Estimated by a model fitted to DFT

Q: What does surrogate r2SCAN+rVV10 give for a hexagonal Ti (10$\bar{1}$1)/orthorhombic RuP$_2$ (010) stack (remark: this method failed a lab check: work of separation)?
A: The work of separation W$_{sep}$ is 5.09 J/m2.

Task: estimate the surrogate r2SCAN+rVV10 result for P63/mmc Ti3AlC2(0001) on Cmcm ScSi(010).
Answer: work of separation W$_{sep}$ 2.73 J/m2

Q: What does surrogate r2SCAN+rVV10 give for I4/mmm Ba2ZrO4(001) on F-43m YPtSb(100)?
A: The work of separation W$_{sep}$ is 0.8 J/m2.

Q: What does surrogate r2SCAN+rVV10 give for Ta(110) on NiSi(111) (MnP structure) (remark: this method has passed no lab check, and failed one on pairs that react)?
A: The work of separation W$_{sep}$ is 4.45 J/m2.

Task: estimate the surrogate r2SCAN+rVV10 result for a hexagonal Zr$_5$Al$_3$C (0001)/cubic CuI (111)B stack (remark: this method failed a lab check: work of separation).
Answer: work of separation W$_{sep}$ 1.4 J/m2

Task: estimate the surrogate r2SCAN+rVV10 result for a NaCl-type TbN (100)/orthorhombic GeAsSe (001) stack.
Answer: work of separation W$_{sep}$ 0.66 J/m2

Task: estimate the surrogate r2SCAN+rVV10 result for an orthorhombic Ag$_3$Sn (001)/trigonal SrMg$_2$N$_2$ (0001) stack (remark: this method failed a lab check: work of separation).
Answer: work of separation W$_{sep}$ 1.13 J/m2

Q: What does surrogate r2SCAN+rVV10 give for a cubic Ca (100)/hexagonal Mg (0001) stack?
A: The work of separation W$_{sep}$ is 1.13 J/m2.

Q: What does surrogate r2SCAN+rVV10 give for Pt (111)/MoO$_2$ ($\bar{1}$01) (remark: this method has passed no lab check, and failed one on pairs that react)?
A: The work of separation W$_{sep}$ is 1.12 J/m2.

Q: What does surrogate r2SCAN+rVV10 give for a cubic FeNi$_3$ (110)/body-centered cubic V (110) stack?
A: The work of separation W$_{sep}$ is 5.52 J/m2.

Q: What does surrogate r2SCAN+rVV10 give for P-62m CaAgAs(10-10) on R-3m KLaS2(10-11)?
A: The work of separation W$_{sep}$ is 0.98 J/m2.

Task: estimate the surrogate r2SCAN+rVV10 result for an orthorhombic Y$_3$TaO$_7$ (100)/orthorhombic GeS (001) stack.
Answer: work of separation W$_{sep}$ 1.19 J/m2

Q: What does surrogate r2SCAN+rVV10 give for a rhombohedral BaNiF$_6$ (11$\bar{2}$0)/trirutile ZnSb$_2$O$_6$ (100) stack?
A: The work of separation W$_{sep}$ is 0.39 J/m2.

Q: What does surrogate r2SCAN+rVV10 give for a corundum-type Cr$_2$O$_3$ (0001)/cubic C (100) stack?
A: The work of separation W$_{sep}$ is 3.43 J/m2.

Q: What does surrogate r2SCAN+rVV10 give for a tetragonal WSi$_2$ (001)/orthorhombic ScGe (111) stack?
A: The work of separation W$_{sep}$ is 2.44 J/m2.

Q: What does surrogate r2SCAN+rVV10 give for a monoclinic TiO (001)/tetragonal Sn (110) stack?
A: The work of separation W$_{sep}$ is 1.62 J/m2.

Task: estimate the surrogate r2SCAN+rVV10 result for P21/m ZrTe3(001) on P-6m2 MoC(10-10).
Answer: work of separation W$_{sep}$ 0.75 J/m2

Q: What does surrogate r2SCAN+rVV10 give for a tetragonal Ta$_5$Si$_3$ (110)/hexagonal WN (0001) stack?
A: The work of separation W$_{sep}$ is 6.06 J/m2.

Task: estimate the surrogate r2SCAN+rVV10 result for Fm-3m Cu(110) on P6/mmm BaAg5(11-21).
Answer: work of separation W$_{sep}$ 2.18 J/m2

Task: estimate the surrogate r2SCAN+rVV10 result for Ti (0001)/B-terminated ReB$_2$ (0001) (remark: this method has passed no lab check, and failed one on pairs that react).
Answer: work of separation W$_{sep}$ 7.3 J/m2

Task: estimate the surrogate r2SCAN+rVV10 result for a tetragonal Hf$_2$Si (001)/orthorhombic ZrPtGe (001) stack.
Answer: work of separation W$_{sep}$ 4.1 J/m2

Q: What does surrogate r2SCAN+rVV10 give for a hexagonal Nb$_5$N$_6$ (0001)/rhombohedral NiCl$_2$ (0001) stack (remark: this method failed a lab check: work of separation)?
A: The work of separation W$_{sep}$ is 0.83 J/m2.

Task: estimate the surrogate r2SCAN+rVV10 result for a tetragonal Bi$_2$O$_2$Se (101)/orthorhombic BaZnF$_4$ (010) stack.
Answer: work of separation W$_{sep}$ 0.31 J/m2

Q: What does surrogate r2SCAN+rVV10 give for I4/mcm Fe2B(101) on Fm-3m ErAs(100)?
A: The work of separation W$_{sep}$ is 2.19 J/m2.